Machine-learning estimates, not calculations

4H-silicon carbide, vanadium dopant on a C site complexed with an As dopant on a Si site by ML-predicted DFT-HSE06 -> E_bind (As_Si^• + vanadium_C^× ⇌ (As_Si-vanadium_C)^•, isolated defects minus complex) 0.76 eV
zircon-type hafnium orthosilicate, Hf interstitial complexed with a W dopant on a Hf site (Hf_i–W_Hf) by estimated DFT-HSE06 (remark: shallow levels aren't counted) -> (+5/+4) thermodynamic transition level above the valence band edge 1.77 eV